{"formula": "Ba₃InBi₃", "sg": "Cmce, orthorhombic", "case": "K_Ba", "xc": "ML-HSE06", "remark": "further charges may be stable", "transition level above valence band (0/-1) [eV]": 0.01}
{"formula": "LaZnSe₂", "sg": "C2/m, monoclinic", "case": "V_La", "xc": "ML-HSE06", "remark": "further charges may be stable", "transition level above valence band (0/-1) [eV]": 0.26}
{"formula": "orthorhombic Ag1 Bi1 Pt1 S3", "sg": "P212121", "case": "substitutional samarium on the platinum site", "xc": "ML-r²SCAN with HSE06 band edges", "remark": "further charges may be stable; 4f levels left out", "transition level above valence band (0/-1) [eV]": 1.29}
{"formula": "Zn2SnSiP4", "sg": "I-4", "case": "Li on Zn's site", "xc": "ML-DD-RSH-CAM", "remark": "further charges may be stable", "transition level above valence band (0/-1) [eV]": 0.02}
{"formula": "InSiO₃", "sg": "P3̄1m, trigonal", "case": "Cl_O", "xc": "ML-HSE06", "remark": "further charges may be stable", "transition level above valence band (0/-1) [eV]": 3.92}
{"formula": "Ca₉As₂Se₆", "sg": "P3̄1m, trigonal", "case": "V_As", "xc": "ML-r²SCAN with HSE06 band edges", "remark": "further charges may be stable", "transition level above valence band (0/-1) [eV]": 2.06}
{"formula": "B₃P₂N", "sg": "Pca2₁, orthorhombic", "case": "V_P", "xc": "ML-HSE06", "remark": "further charges may be stable", "transition level above valence band (0/-1) [eV]": 1.24}
{"formula": "strontium orthosilicate (Sr₂SiO₄)", "sg": "Cccm, orthorhombic", "case": "V_Si", "xc": "ML-HSE06", "remark": "further charges may be stable", "transition level above valence band (0/-1) [eV]": 2.25}
{"formula": "SrSc₂Mn₂InS₆", "sg": "P1̄, triclinic", "case": "V_Mn", "xc": "ML-r²SCAN+rVV10 with HSE06 band edges", "remark": "further charges may be stable", "transition level above valence band (0/-1) [eV]": 0.49}
{"formula": "ordered SnSe₀.₈₇₅S₀.₁₂₅", "sg": "P1̄, triclinic", "case": "V_Sn", "xc": "ML-HSE06", "remark": "further charges may be stable", "transition level above valence band (0/-1) [eV]": 0.01}
{"formula": "copper zinc germanium sulfide (Cu₂ZnGeS₄)", "sg": "I4̄2m, tetragonal", "case": "N_S", "xc": "ML-DD-RSH-CAM", "remark": "further charges may be stable", "transition level above valence band (0/-1) [eV]": 1.30}
{"formula": "Cu₂HgSiTe₄", "sg": "I4̄2m, tetragonal", "case": "Pd_Hg", "xc": "ML-HSE06", "remark": "further charges may be stable", "transition level above valence band (0/-1) [eV]": 0.36}